In place of calculations or measurements, all entries below give a machine-learned model's estimate of what the named method would yield. Some random noise has been added.

In this work, the work of separation (relaxed, with the impurity staying on whichever surface gives the lower energy) for Cr(110) on Zr-ended Zr2SnC(0001) (211 MAX structure) with Si at a coverage of 1/4 ML where the two meet (remark: this method has passed no lab check, and failed one on pairs that react) at the ML-predicted r2SCAN+rVV10 level is 3.4 J/m2.
In the ML-predicted r2SCAN description of the S-on-Si substitution at the amorphous Si0.6Ca0.4O1.16N0.29/SiGe(001) interface (remark: an idealized interface; a learned potential made the glass), the segregation energy is -1.1 eV.
For the solute segregation energy (energy with the dopant at its preferred interface site less that with it in the semiconductor) for Ag at an interstitial site at an interface site in the amorphous SiO1.22N0.52/SiGe(001) stack (remark: an idealized interface; a learned potential made the glass), the ML-predicted r2SCAN value is about -3.1 eV.
With exchange and correlation described by ML-predicted r2SCAN, the relaxed work of separation (impurity left on the energetically preferred surface) for W(110) bonded to rock salt-type TiN(110) with 1.3e15 atoms/cm² of O in between (remark: not checked against measurements) is 1.94 J/m².
[ML-predicted r2SCAN] The work of separation (relaxed, with the impurity staying on whichever surface gives the lower energy) for an interface holding Cl impurities at 8.3e14 cm⁻² between Ir(111) and O-ended PtCoO2(0001) (delafossite structure) (remark: not checked against measurements) is 0.06 J/m².
The ML-predicted HSE06 number for the binding energy (separated minus paired, all defects neutral) of the Au_i defect adjacent to the Cl interstitial in cuprite Cu2O is about 1.2 eV.
